Surrogate-model predictions

- theta-Al2O3, Cd_{Al}–P_{O} complex: ML-predicted HSE (remark: shallow levels aren't counted) E(4+/3+) - E_VBM 1.01 eV
- 4H-SiC, Be_{Si}–Na_{i} complex: estimated HSE association energy (Fermi level at the valence band maximum, energy cost of separating the pair) 0.77 eV